Rh3BO6 (Pnma)
functional: ML-r²SCAN
electron effective mass m*: 2.13 m_0

O₁₂H₁₃CdCl₂B₅ (P-1, No. 2)
functional: ML-r2SCAN+rVV10
electron effective mass m*: 0.65 m_0

Ca₂YAl₂InS₈ (Cmc2₁, No. 36)
functional: ML-r²SCAN
electron effective mass m*: 0.73 m_0

CrBi₃Te₂S₁₀ (Aem2, No. 39)
functional: ML-HSE06 with spin-orbit coupling where it matters
electron effective mass m*: 0.71 m_0

BaSr₂Mo₂O₈ (P-42₁m, No. 113)
functional: ML-r2SCAN+U
electron effective mass m*: 2.60 m_0

La4CePr3Ti8O32 (Pc)
functional: ML-r2SCAN+U
electron effective mass m*: 5.3 m_0

K₉In₃FeBr₂₀ (C2/m, No. 12)
functional: ML-r2SCAN+U+rVV10
electron effective mass m*: 0.95 m_0

ordered K₂Te₀.₈S₀.₂ (I4/m, No. 87)
functional: ML-r2SCAN+rVV10
electron effective mass m*: 0.34 m_0

Na₂CaMgSc₂Cl₁₂ (Pnnm, No. 58)
functional: ML-r2SCAN+rVV10
electron effective mass m*: 14.2 m_0

FrCs₃Rb₂Ga₂Br₁₂ (P1, No. 1)
functional: ML-r2SCAN+rVV10
electron effective mass m*: 0.56 m_0

C₆H₆BIO₂ (P-1, No. 2)
functional: ML-r2SCAN+rVV10
electron effective mass m*: 3.7 m_0

PtGe2Te2Se2 (C2/m)
functional: ML-r2SCAN+rVV10
electron effective mass m*: 0.256 m_0

Sr₂₃HgSi₈O₄₀ (Pmm2, No. 25)
functional: ML-r²SCAN
electron effective mass m*: 0.78 m_0

Si₁₄Sn₂Ge₃ (Imm2, No. 44)
functional: ML-r²SCAN
electron effective mass m*: 0.33 m_0

BaVSi₄O₁₀ (P2₁2₁2, No. 18)
functional: ML-r2SCAN+U
electron effective mass m*: 0.55 m_0

MnIn₂Sn₂S₆ (C2/m, No. 12)
functional: ML-r2SCAN+rVV10
electron effective mass m*: 0.40 m_0

Ca2MoTeO8 (P2)
functional: ML-r2SCAN+U
electron effective mass m*: 3.0 m_0

SrPd(IO₃)₄ (P1, No. 1)
functional: ML-r²SCAN
electron effective mass m*: 7.2 m_0

CsLiAg₂Cl₄ (P2₁/c, No. 14)
functional: ML-r2SCAN+rVV10
electron effective mass m*: 0.46 m_0

RbNaCeO₃ (P2₁/m, No. 11)
functional: ML-r²SCAN
electron effective mass m*: 44 m_0

LiIn₅Bi₂S₁₁ (P2/c, No. 13)
functional: ML-r²SCAN
electron effective mass m*: 0.51 m_0

Ge₈H₅Mn₂NO₈ (P-1, No. 2)
functional: ML-r2SCAN+rVV10
electron effective mass m*: 1.54 m_0

Ho4B6O15 (C2/c)
functional: ML-r²SCAN
electron effective mass m*: 2.05 m_0

Ho3BiS6 (Ia-3)
functional: ML-r2SCAN+rVV10
electron effective mass m*: 0.79 m_0